## I4/mcm Pt3Ge(101)/I4/mmm Ba3In2O6(001) contact
ML-r²SCAN+rVV10 with HSE06 band edges results
remark: this method failed a lab check
Schottky barrier to the conduction band: 0.0 eV

## P63/mmc Ti2AlN(10-10) on R-3c Ba3W2O9(11-23)
ML-r²SCAN+rVV10 with HSE06 band edges results
remark: this method failed a lab check
Schottky barrier to the conduction band: 0.5 eV

## P-6m2 TaN(10-10) on P3121 GeO2(10-11)
ML-r²SCAN+rVV10 with HSE06 band edges results
remark: this method failed a lab check
Schottky barrier to the conduction band: 1.4 eV

## P63/mmc Hf3Al3C5(0001) on F-43m GaN(110)
ML-r²SCAN+rVV10 with HSE06 band edges results
remark: this method failed a lab check
Schottky barrier to the conduction band: 0.7 eV